ML-r2SCAN meta-GGA gives SrRu3Ir3 (Pmmn) an ε_2 at 1.25 eV excluding the intraband (Drude) term of 49.

ML-r2SCAN meta-GGA gives Hf2 O7 Zn3 (Cmc21) a maximum e_31,f of 1.4 C/m².

ML-r2SCAN+U gives CuNi14FeO16 (P31m) a stiffness matrix element C12 of 144 GPa.

ML-r2SCAN+rVV10 shifted to the HSE06 gap predicts that Ge1 Rb1 Sc1 Te3 (P21/m) has a refractive index n_c at 589 nm of 3.2.

ML-r2SCAN meta-GGA predicts that Al1 Fe3 Hf2 (P63/mmc) has an optical absorption per unit volume of a small spherical particle in water between 400 and 700 nm of 13 μm²/μm³.

ML-r2SCAN meta-GGA predicts that Cu6 Lu1 O22 Ta7 (C2) has a largest longitudinal piezoelectric charge coefficient of 7 pC/N.

ML-r2SCAN+rVV10 gives In1 Mo3 Se3 (P63/m) an ε_2 at 5 eV excluding the intraband (Drude) term of 13.

ML-HSE06 hybrid DFT gives a (101)-oriented bismuth arsenate surface (I41/amd) (from the bulk band edges) an EA of 2.1 eV.

ML-r2SCAN+rVV10 and r2SCAN predicts that Ba(H2PO2)2 (C2/c) has an intensity of the strongest IR band of 947 km/mol.

ML-r2SCAN meta-GGA predicts that Ag2 In2 Pt1 Sb4 (Pccm) has a Re(ε) at 633 nm of -9.

ML-r2SCAN meta-GGA gives Ce3 Co11 Te4 (P6/mmm) a transport spin polarisation of 39 %.

ML-r2SCAN meta-GGA gives C1 Fe3 S2 (C2/m) a B/G ratio of 1.5.